Approximate values from a learned model for possibly hypothetical materials:

With ML-r2SCAN+rVV10, we obtain for a MgCd2P6O18(11-23) slab (space group R-3m, #166) a VBM depth below vacuum of 7.61 eV.
Calculations on glassy C35B30Si25N10 (2.914 g/cc) with ML-r2SCAN+rVV10 (remark: a learned potential made the glass) yield an E of 334 GPa.
With ML-r²SCAN, we obtain for W19N27 (space group P31m) a bulk modulus K of 315 GPa.
With ML-HSE, we obtain for glassy Al2O3–Sc2O3–Y2O3–SrO (52.3 mol% Al2O3, 14.4 mol% Sc2O3, 13.5 mol% Y2O3, 19.8 mol% SrO) (remark: a learned potential made the glass) a predicted bandgap energy with band tails included of 5.20 eV.
With ML-HSE, we obtain for carbon incorporated on the phosphorus sublattice in CaCuP (space group P63/mmc, #194) (remark: further charges may be stable) an E(-1/0) - E_VBM of 0.01 eV.
With ML-r2SCAN+rVV10 with HSE06 band edges, we obtain for iodine incorporated on the sulfur sublattice in Cs2Y2ZrS6 (space group C2/m, #12) (in the growth that favours it most) (remark: further charges may be stable) a defect formation energy with EF halfway between the VBM and CBM of 0.23 eV.
With ML-HSE, we obtain for Cu6Cd3Sc4S12 (space group R3, #146) a predicted energy gap of 2.28 eV.
Calculations on a-Zr2Ta2O9 on top of MoS2 monolayer with ML-r2SCAN with hybrid band edges (remark: a learned potential made the glass; this method failed a lab check) yield a conduction-edge offset (Zr2Ta2O9 relative to MoS2) of 1.42 eV.
With ML-r²SCAN, we obtain for Tm5Fe2O12 (space group P-1) (remark: 4f levels left out) a predicted energy gap of 0.45 eV.
With ML-HSE, we obtain for an YSb3S6(1 1 -1) slab (space group P21/m, #11) (from the bulk band edges) a VBM depth below vacuum of 5.69 eV.
Calculations on KLaAg8Se4 (space group Cmm2, #35) with ML-r2SCAN+rVV10 yield a predicted energy gap of 0.00 eV.
Calculations on Cmcm Hf3AlN(010) on I4/mmm Sr2TiO4(001) with ML-r2SCAN+rVV10 with HSE06 band edges (remark: this method failed a lab check) yield an n-SBH of -0.13 eV.
Calculations on a TiNi2O3(1 0 0) slab (space group P4/mmm, #123) with ML-RPBE yield a H adsorption energy (RPBE) of -0.16 eV.
Calculations on YAlB4 (space group Cmmm, #65) with ML-r²SCAN yield a heat of formation of -0.51 eV per atom.
Calculations on a CaCd2O3(0 1 0) slab (space group Imm2, #44) with ML-r²SCAN yield a VBM depth below vacuum of 5.30 eV.
With ML-r²SCAN, we obtain for CsPt2P2 (space group C2/m, #12) a plasma frequency ωp of 3.62 eV.
Calculations on amorphous Ge71Fe29 oxynitride with 47% N with ML-r2SCAN+rVV10 (remark: a learned potential made the glass) yield a mass per unit volume of 4.68 g cm⁻³.
With ML-r2SCAN+rVV10 with HSE06 band edges, we obtain for MoSSe monolayer (Se side down)/Ir(111) (remark: this method failed a lab check) an n-SBH of 1.02 eV.
Calculations on Th on P's site in NaPrP2S6 (space group P21/c) with ML-HSE (remark: further charges may be stable; 4f levels left out) yield an E(-1/0) - E_VBM of 1.41 eV.
With ML-HSE06+SOC, we obtain for the Ge0.96875Si0.03125/Ga0.75In0.25As interface, strained to ZnS0.625Te0.375 (110) (remark: this method failed a lab check) a VBO (Si0.03125Ge0.96875 relative to In0.25Ga0.75As) of 0.46 eV.
With ML-r2SCAN+rVV10, we obtain for a Ba2SrGeO(1 1 3) slab (space group P4/mmm, #123) a work function φ of 2.04 eV.
Calculations on Rb2GaF5 (space group Pnma) with ML-r²SCAN yield a modulus of rigidity of 17.4 GPa.
Calculations on glassy Ge9Te14S77 (at.%) with ML-r2SCAN with HSE06's shift (remark: a learned potential made the glass; this method failed a lab check) yield a predicted Tauc optical gap of 1.67 eV.
With ML-r2SCAN+rVV10, we obtain for BaBi2OF10 (space group P-1) a conduction-band effective mass of 1.02 m₀.